# Estimates from a network trained on simulations for known or invented materials (not first-principles results)

ML-r2SCAN+rVV10 run on Ca2Te (R-3m), (0001)-oriented surface finished: workfunction = 3.44 eV
ML-r2SCAN+rVV10 run on a-In2O3–SnO2–ZnO (33.3 mol% In2O3, 34.7 mol% SnO2, 32 mol% ZnO) (remark: a learned potential made the glass) finished: formation energy per atom = -1.73 eV/atom
ML-r2SCAN run on Ti2VSiTc2Pt (I-4c2), (111)-oriented surface finished: surface energy = 2.75 J/m^2
ML-r2SCAN+rVV10 run on K2InGaBr4 (P2/m) finished: formation energy = -1.29 eV/atom